A fitted model's guesses for possibly hypothetical materials (not first-principles results):

| compound | space group | functional | ideal solar cell efficiency for a 0.5 μm thick absorber with direct absorption only [%] |
|---|---|---|---|
| ErYO6Se | C2/c | ML-r2SCAN+rVV10 shifted to the HSE06 gap | 0.0 |
| Sr4Li3Ce2AgSe10 | P-1 | ML-r2SCAN shifted to the HSE06 gap | 26.6 |
| W2Cu3Ta2Ra4O16 | R3 | ML-r2SCAN+U shifted to the HSE06 gap | 20.5 |
| NaCdZn2(YO3)2F | P-31c | ML-r2SCAN shifted to the HSE06 gap | 0.4 |
| Sn16Zn7MgO40 | Fmm2 | ML-r2SCAN+rVV10 shifted to the HSE06 gap | 1.9 |
| PuFr2Mn3S6 | C2/m | ML-r2SCAN shifted to the HSE06 gap | 21.7 |
| CoCa2SbO6 | P2_1/c | ML-r2SCAN+U shifted to the HSE06 gap | 4.5 |
| Cs2GaBSe4 | C2 | ML-r2SCAN+rVV10 shifted to the HSE06 gap | 0.7 |
| SrGeS2 | Pmc2_1 | ML-r2SCAN+rVV10 shifted to the HSE06 gap | 30.6 |
| PtNa2Cs2Se | R-3 | ML-r2SCAN shifted to the HSE06 gap + SOC | 19.8 |
| ScAsS4 | P2_1/c | ML-r2SCAN+rVV10 shifted to the HSE06 gap | 9.3 |
| C8H3ClO4Mg | P2_1/c | ML-r2SCAN+rVV10 shifted to the HSE06 gap | 0.1 |
| C20H22Sn4O6 | P-1 | ML-r2SCAN+rVV10 shifted to the HSE06 gap | 0.7 |
| CaGeB2O6 | R-3 | ML-r2SCAN shifted to the HSE06 gap | 0.0 |
| Ta2SrN4 | Cc | ML-r2SCAN shifted to the HSE06 gap | 0.5 |
| Ca2CoAsO6 | P21/c | ML-r2SCAN+U shifted to the HSE06 gap | 4.4 |